Surrogate-model predictions

Calculations on the hexagonal TiSe (10-10)/cubic ZnSe (110) interface with ML-r2SCAN+rVV10 (remark: this method failed a lab check: work of separation) yield a work of separation of 0.26 J/m². With ML-r2SCAN+rVV10, we obtain for the trigonal HfTe2 (0001)/tetragonal BaS3 (101) interface (remark: this method failed a lab check: work of separation) a work of separation of 0.32 J/m². With ML-r2SCAN+rVV10, we obtain for I4/m Nb5Se4(100) on F-43m GaSb(110) (remark: this method failed a lab check: work of separation) a work of separation of 0.41 J/m². With ML-r2SCAN+rVV10, we obtain for the hexagonal WB2 (10-12)/body-centered cubic Na (110) interface a work of separation of 1.59 J/m². With ML-r2SCAN+rVV10, we obtain for the cubic La2O3 (110)/cubic PbS (110) interface a work of separation of 0.94 J/m². With ML-r2SCAN+rVV10, we obtain for the L12 TmIn3 (100)/high-temperature BaGeO3 (001) interface (remark: this method failed a lab check: work of separation) a work of separation of 1.01 J/m². Calculations on P63/mmc Ti(0001) on Pm-3m MgAg(110) with ML-r2SCAN+rVV10 yield a work of separation of 2.84 J/m². With ML-r2SCAN+rVV10, we obtain for the anti-ThCr2Si2-type La2BiO2 (101)/trigonal SrMg2As2 (0001) interface (remark: this method failed a lab check: work of separation) a work of separation of 1 J/m². Calculations on the cubic Ge (111)/orthorhombic SrZnO2 (001) interface with ML-r2SCAN+rVV10 yield a work of separation of 1.48 J/m². Calculations on Cmcm AgCuS(010) on P2/c InTaO4(010) with ML-r2SCAN+rVV10 yield a work of separation of 0.72 J/m². With ML-r2SCAN+rVV10, we obtain for the tetragonal TaRu (101)/tetragonal Hf3Ge2 (100) interface a work of separation of 3.73 J/m². Calculations on the α-BaCu2Se2 (001)/rhombohedral RbDyO2 (10-14) interface with ML-r2SCAN+rVV10 yield a work of separation of 0.89 J/m². With ML-r2SCAN+rVV10, we obtain for the AlF3 (01−12) (rhombohedral trifluoride structure)/La (001) interface (remark: this method failed a lab check: a work of adhesion's change between two substrates) a work of separation of 1.01 J/m². With ML-r2SCAN+rVV10, we obtain for the cubic Fe4N (100)/cubic ZnS (100) interface (remark: this method failed a lab check: work of separation) a work of separation of 2.68 J/m². Calculations on Fddd TiGe2(010) on Pnnm CaBr2(110) with ML-r2SCAN+rVV10 (remark: this method failed a lab check: work of separation) yield a work of separation of 0.37 J/m². With ML-r2SCAN+rVV10, we obtain for the tetragonal Mo2N (001)/cubic perovskite SrMnO3 (100) interface (remark: this method failed a lab check: work of separation) a work of separation of 3.33 J/m².